# Learned estimates of DFT results

When ZnSiSe3 (C2/c) is calculated with ML-r²SCAN+rVV10, the predicted electronic band gap is 1.89 eV.
When HoGeF7 (Imm2) is calculated with ML-rev-vdW-DF2 (remark: 4f levels left out), the predicted electronic band gap is 5.70 eV.
We ran ML-r²SCAN+rVV10 on Pr3GeCl3 (Pmm2) (remark: 4f levels left out) and found that its predicted electronic band gap is 0.00 eV.
When ordered Al0.5In0.5Ni7Sb2 (Pmc21) is calculated with ML-DFT (r2SCAN), the predicted electronic band gap is 0.00 eV.